## CaZnGaF7 [P21/c], O on F's site, in the growth that favours it most
ML-r²SCAN with HSE06 band edges results
remark: further charges may be stable
formation energy with Fermi level at valence band top (charge -1): 5.31 eV

## CaCuSF [P4/nmm], H in an interstitial position, in the growth that favours it most
ML-r²SCAN with HSE06 band edges results
remark: further charges may be stable
formation energy with Fermi level at valence band top (charge -1): 4.07 eV